Estimates for ideal, clean interfaces

ZrSi(111) (Cmcm) grown on ThN(100) (Fm-3m) by ML-r2SCAN+rVV10 -> work of separation 1.72 J/m²
P63/mmc Ru2B3(10-12) on Pm-3m Pd3Sn(100) by ML-r2SCAN+rVV10 -> work of separation 4.22 J/m²
Li₂Te(111) (Fm-3m) grown on Na₂S(111) (Fm-3m) by ML-r2SCAN+rVV10 -> work of separation 0.7 J/m²
SmRh(111) (Pm-3m) grown on Pt₂Si(100) (I4/mmm) by ML-r2SCAN+rVV10 -> work of separation 3.18 J/m²
Ca(111) (Fm-3m) grown on NbTe₄(100) (P4/mcc) by ML-r2SCAN+rVV10 -> work of separation 1.99 J/m²
Ti₂O(01-11) (P-3m1) grown on Re(10-11) (P6₃/mmc) by ML-r2SCAN+rVV10 -> work of separation 4.46 J/m²
MnPd(001) (P4/mmm) grown on MgO(100) (Fm-3m) by ML-r2SCAN+rVV10 (remark: this method failed a lab check: work of separation) -> work of separation 1.43 J/m²
HfTe₃(001) (P2₁/m) grown on MoO₂(100) (P4₂/mnm) by ML-r2SCAN+rVV10 -> work of separation 0.35 J/m²
Sr₂ZnN₂(001) (I4/mmm) grown on BaWO₄(001) (I4₁/a) by ML-r2SCAN+rVV10 -> work of separation 0.79 J/m²
CoGe(110) (C2/m) grown on ZrB₂(11-20) (P6/mmm) by ML-r2SCAN+rVV10 -> work of separation 4.25 J/m²
SrAgP(10-14) (P6₃/mmc) grown on As₂O₅(100) (P2₁2₁2₁) by ML-r2SCAN+rVV10 -> work of separation 2.45 J/m²
NiFe₂O₄(100) (Imma) [spinel (110)] grown on Rb₂Se(110) (Fm-3m) by ML-r2SCAN+rVV10 -> work of separation 1.15 J/m²
CoAl₂O₄(100) (Fd-3m) grown on AlP(110) (F-43m) by ML-r2SCAN+rVV10 -> work of separation 3.04 J/m²
V(100) (Im-3m) grown on Nb₄N₅(100) (I4/m) by ML-r2SCAN+rVV10 -> work of separation 4.82 J/m²
Pm-3m HfIr3(111) on P63/mmc Sc2O2S(0001) by ML-r2SCAN+rVV10 (remark: this method failed a lab check: work of separation) -> work of separation 1.38 J/m²
TbAs(100) (Fm-3m) grown on Mg₃NF₃(100) (Pm-3m) by ML-r2SCAN+rVV10 (remark: this method failed a lab check: work of separation) -> work of separation 1.17 J/m²